Estimates for ideal, clean interfaces

When the rhombohedral Ca2AsI(10-14)/orthorhombic CuSbS2(001) interface is calculated with ML-r2SCAN+rVV10, the work of separation is 0.68 J/m².
When the cubic ThN(100)/orthorhombic Y3Ge5(011) interface is calculated with ML-r2SCAN+rVV10, the work of separation is 1.79 J/m².
When the tetragonal HfH2(101)/orthorhombic BaSiO3(001) interface is calculated with ML-r2SCAN+rVV10 (remark: this method failed a lab check: work of separation), the work of separation is 0.83 J/m².
We ran ML-r2SCAN+rVV10 on the orthorhombic TiSi(001)/tetragonal CoPt(100) interface and found that its work of separation is 3.98 J/m².
When the orthorhombic Cs2S3(110)/tetragonal Tb2O2Te(101) interface is calculated with ML-r2SCAN+rVV10, the work of separation is 0.53 J/m².
We ran ML-r2SCAN+rVV10 on the tetragonal Gd2BiO2(001)/cubic ZrRh3(111) interface and found that its work of separation is 3.13 J/m².
When the cubic Mo3Al2C(110)/cubic Fe(110) interface is calculated with ML-r2SCAN+rVV10, the work of separation is 4.02 J/m².
When the cubic MgPd(110)/tetragonal RuO2(110) interface is calculated with ML-r2SCAN+rVV10, the work of separation is 2.48 J/m².
We ran ML-r2SCAN+rVV10 on the cubic TaN(100)/rhombohedral TeO3(12-32) interface (remark: this method failed a lab check: work of separation) and found that its work of separation is 5.27 J/m².
When the cubic ScPt3(100)/tetragonal FePt(100) interface is calculated with ML-r2SCAN+rVV10, the work of separation is 4.53 J/m².
When the cubic Pd13Te3(111)/cubic NiAl(110) interface is calculated with ML-r2SCAN+rVV10, the work of separation is 3.15 J/m².
When the tetragonal Sn(100)/cubic ScF3(110) interface is calculated with ML-r2SCAN+rVV10 (remark: this method failed a lab check: work of separation), the work of separation is 0.24 J/m².
We ran ML-r2SCAN+rVV10 on the orthorhombic Pd2B(110)/cubic RhSi(110) interface and found that its work of separation is 3.02 J/m².
When the rhombohedral CaCN2(01-12)/orthorhombic YAlO3(100) interface is calculated with ML-r2SCAN+rVV10, the work of separation is 1.64 J/m².
When the hexagonal YGa2(0001)/hexagonal Ru(10-10) interface is calculated with ML-r2SCAN+rVV10, the work of separation is 3.71 J/m².
We ran ML-r2SCAN+rVV10 on the orthorhombic PdSi(011)/orthorhombic BaPdS2(010) interface (remark: this method failed a lab check: work of separation) and found that its work of separation is 1.48 J/m².
When the rhombohedral RbTmO2(10-14)/cubic K3OI(110) interface is calculated with ML-r2SCAN+rVV10, the work of separation is 0.28 J/m².
When the cubic NdSb(100)/cubic ThTe(111) interface is calculated with ML-r2SCAN+rVV10, the work of separation is 1.27 J/m².
When the cubic SrMg(110)/TiO2(112) (I41/amd) interface is calculated with ML-r2SCAN+rVV10 (remark: this method failed a lab check: work of separation), the work of separation is 1.51 J/m².
When the orthorhombic GeS(001)/rhombohedral GaGeTe(0001) interface is calculated with ML-r2SCAN+rVV10, the work of separation is 0.22 J/m².
We ran ML-r2SCAN+rVV10 on C2/c Pd5B2(201) on Pnma TlAgTe(001) (remark: this method failed a lab check: work of separation) and found that its work of separation is 1.83 J/m².
When the rhombohedral Ti2O3(11-20)/cubic Au(111) interface is calculated with ML-r2SCAN+rVV10, the work of separation is 1.22 J/m².
When the hexagonal PtSn(10-10)/cubic Na2Se(111) interface is calculated with ML-r2SCAN+rVV10 (remark: this method failed a lab check: work of separation), the work of separation is 0.68 J/m².
We ran ML-r2SCAN+rVV10 on the orthorhombic LaInO3(100)/tetragonal AgGaSe2(110) interface and found that its work of separation is 1.11 J/m².
We ran ML-r2SCAN+rVV10 on the cubic Na(110)/rhombohedral RbSmSe2(10-14) interface (remark: this method failed a lab check: work of separation) and found that its work of separation is 0.47 J/m².
When the TaB(111) (CrB structure)–Bi(0001) interface is calculated with ML-r2SCAN+rVV10 (remark: this method has passed no lab check, and failed one on pairs that react), the work of separation is 1.19 J/m².
When the tetragonal Cr5B3(101)/cubic K(110) interface is calculated with ML-r2SCAN+rVV10, the work of separation is 1.35 J/m².
When C2/m CoGe(110) on Pm-3m YbPd(111) is calculated with ML-r2SCAN+rVV10, the work of separation is 2.97 J/m².
When the cubic Ca(110)/orthorhombic Hf3AlN(001) interface is calculated with ML-r2SCAN+rVV10, the work of separation is 1.77 J/m².
We ran ML-r2SCAN+rVV10 on the hexagonal LaCu2(10-11)/hexagonal TaGe2(10-11) interface and found that its work of separation is 2.42 J/m².
When the cubic YRh2(111)/trigonal La2O2S(0001) interface is calculated with ML-r2SCAN+rVV10 (remark: this method failed a lab check: work of separation), the work of separation is 1.58 J/m².
We ran ML-r2SCAN+rVV10 on the rhombohedral KLaS2(10-11)/trigonal AlPO4(0001) interface and found that its work of separation is 0.89 J/m².